Within ML-r²SCAN with HSE06's shift, amorphous Ta52Ti38Hf10 oxide (remark: a learned potential made the glass; this method failed a lab check) is found to have an estimated Tauc bandgap E<sub>g</sub> of 4.30 eV.

amorphous Hf<sub>27.4</sub>Nb<sub>9.6</sub>O<sub>31.5</sub>N<sub>31.5</sub> was studied in ML-r²SCAN with HSE06's shift (remark: a learned potential made the glass; this method failed a lab check), where its estimated Tauc bandgap E<sub>g</sub> equals 2.98 eV.

amorphous Al63Y32Zr5 oxynitride with 38% N was studied in ML-r²SCAN with HSE06's shift (remark: a learned potential made the glass; this method failed a lab check), where its estimated Tauc bandgap E<sub>g</sub> equals 4.03 eV.

amorphous hafnium-antimony-tellurium-selenium (10 at.% Hf, 45 at.% Sb, 26 at.% Te and 19 at.% Se) was studied in ML-r²SCAN with HSE06's shift (remark: a learned potential made the glass; this method failed a lab check), where its estimated Tauc bandgap E<sub>g</sub> equals 0.73 eV.

amorphous Si<sub>23.7</sub>Lu<sub>6.6</sub>Al<sub>3.5</sub>P<sub>1</sub>O<sub>65.2</sub> was studied in ML-r²SCAN with HSE06's shift (remark: a learned potential made the glass; this method failed a lab check), where its estimated Tauc bandgap E<sub>g</sub> equals 6.58 eV.

Within ML-r²SCAN with HSE06's shift, amorphous tungsten-bismuth-sulfur (45 at.% W, 18 at.% Bi and 37 at.% S) (remark: a learned potential made the glass; this method failed a lab check) is found to have an estimated Tauc bandgap E<sub>g</sub> of 1.93 eV.

amorphous Ge54Sb19Te19Se8 was studied in ML-r²SCAN with HSE06's shift (remark: a learned potential made the glass; this method failed a lab check), where its estimated Tauc bandgap E<sub>g</sub> equals 0.32 eV.

amorphous Ge18Te70Se12 was studied in ML-r²SCAN with HSE06's shift (remark: a learned potential made the glass; this method failed a lab check), where its estimated Tauc bandgap E<sub>g</sub> equals 0.69 eV.

amorphous germanium-antimony-tellurium-sulfur (18 at.% Ge, 33 at.% Sb, 15 at.% Te and 34 at.% S) was studied in ML-r²SCAN with HSE06's shift (remark: a learned potential made the glass; this method failed a lab check), where its estimated Tauc bandgap E<sub>g</sub> equals 0.73 eV.

Within ML-r²SCAN with HSE06's shift, amorphous Si63Al28Ca9 oxynitride with 22% N (remark: a learned potential made the glass; this method failed a lab check) is found to have an estimated Tauc bandgap E<sub>g</sub> of 5.74 eV.

amorphous Bi50Zn21Sn18Mo11 oxide was studied in ML-r²SCAN with HSE06's shift (remark: a learned potential made the glass; this method failed a lab check), where its estimated Tauc bandgap E<sub>g</sub> equals 3.29 eV.

Within ML-r²SCAN with HSE06's shift, amorphous Zr62Ti19Fe19 oxide (remark: a learned potential made the glass; this method failed a lab check) is found to have an estimated Tauc bandgap E<sub>g</sub> of 4.24 eV.

amorphous calcium-germanium-boron (80 at.% Ca, 8 at.% Ge and 12 at.% B) was studied in ML-r²SCAN with HSE06's shift (remark: a learned potential made the glass; this method failed a lab check), where its estimated Tauc bandgap E<sub>g</sub> equals 2.14 eV.

amorphous Ta<sub>24</sub>Ca<sub>8</sub>O<sub>68</sub> was studied in ML-r²SCAN with HSE06's shift (remark: a learned potential made the glass; this method failed a lab check), where its estimated Tauc bandgap E<sub>g</sub> equals 4.80 eV.

Within ML-r²SCAN with HSE06's shift, amorphous Sn<sub>24.9</sub>Mg<sub>8.3</sub>Hf<sub>2.9</sub>O<sub>63.9</sub> (remark: a learned potential made the glass; this method failed a lab check) is found to have an estimated Tauc bandgap E<sub>g</sub> of 2.81 eV.

amorphous Si<sub>25.1</sub>Ba<sub>14.4</sub>Sr<sub>3</sub>O<sub>37.4</sub>N<sub>20.1</sub> was studied in ML-r²SCAN with HSE06's shift (remark: a learned potential made the glass; this method failed a lab check), where its estimated Tauc bandgap E<sub>g</sub> equals 4.37 eV.

amorphous Ba<sub>27.2</sub>B<sub>8.1</sub>Ta<sub>7.2</sub>O<sub>57.4</sub> was studied in ML-r²SCAN with HSE06's shift (remark: a learned potential made the glass; this method failed a lab check), where its estimated Tauc bandgap E<sub>g</sub> equals 4.85 eV.

amorphous gallium-germanium-tellurium-selenium (39 at.% Ga, 37 at.% Ge, 15 at.% Te and 9 at.% Se) was studied in ML-r²SCAN with HSE06's shift (remark: a learned potential made the glass; this method failed a lab check), where its estimated Tauc bandgap E<sub>g</sub> equals 0.68 eV.

amorphous Si<sub>27.6</sub>B<sub>4.9</sub>Al<sub>4.9</sub>O<sub>48.2</sub>N<sub>14.4</sub> was studied in ML-r²SCAN with HSE06's shift (remark: a learned potential made the glass; this method failed a lab check), where its estimated Tauc bandgap E<sub>g</sub> equals 5.79 eV.

Within ML-r²SCAN with HSE06's shift, amorphous Si32B26Cu25Al17 oxynitride with 10% N (remark: a learned potential made the glass; this method failed a lab check) is found to have an estimated Tauc bandgap E<sub>g</sub> of 4.60 eV.

Within ML-r²SCAN with HSE06's shift, amorphous La<sub>30</sub>Al<sub>10</sub>O<sub>60</sub> (remark: a learned potential made the glass; this method failed a lab check) is found to have an estimated Tauc bandgap E<sub>g</sub> of 5.20 eV.

Within ML-r²SCAN with HSE06's shift, amorphous Ti<sub>25.4</sub>Ta<sub>4.6</sub>Hf<sub>2.6</sub>O<sub>67.4</sub> (remark: a learned potential made the glass; this method failed a lab check) is found to have an estimated Tauc bandgap E<sub>g</sub> of 4.08 eV.

Within ML-r²SCAN with HSE06's shift, amorphous bismuth-tellurium-selenium (5 at.% Bi, 69 at.% Te and 26 at.% Se) (remark: a learned potential made the glass; this method failed a lab check) is found to have an estimated Tauc bandgap E<sub>g</sub> of 0.60 eV.

Within ML-r²SCAN with HSE06's shift, amorphous K25Se75 (remark: a learned potential made the glass; this method failed a lab check) is found to have an estimated Tauc bandgap E<sub>g</sub> of 1.63 eV.